* NiTe2 contact to 1L PdSe2: ML-r²SCAN+rVV10 rigid work of separation 0.3 J/m²
* AuIn2(111) contact to 1L phosphorene: ML-r²SCAN+rVV10 rigid work of separation 0.6 J/m²
* Ir(100) contact to 1L InSe: ML-r²SCAN+rVV10 rigid work of separation 2.0 J/m²
* IrTe2 contact to 1L ZrNCl: ML-r²SCAN+rVV10 rigid work of separation 0.2 J/m²
* Sn(101) contact to 1L BiOBr: ML-r²SCAN+rVV10 rigid work of separation 0.3 J/m²
* monolayer HfSe2 on TiS2: ML-r²SCAN+rVV10 rigid work of separation 0.2 J/m²
* Tl(10-10) contact to 1L MoSe2: ML-r²SCAN+rVV10 rigid work of separation 0.4 J/m²
* monolayer arsenene on Pt(100): ML-r²SCAN+rVV10 rigid work of separation 2.3 J/m²
* Ti2CCl2 contact to 1L WS2: ML-r²SCAN+rVV10 rigid work of separation 0.3 J/m²
* In(001) contact to 1L WSi2N4: ML-r²SCAN+rVV10 rigid work of separation 0.3 J/m²
* Rh(111) contact to 1L SnO: ML-r²SCAN+rVV10 rigid work of separation 2.3 J/m²
* monolayer MoSi2N4 on Bi(01-12): ML-r²SCAN+rVV10 rigid work of separation 0.3 J/m²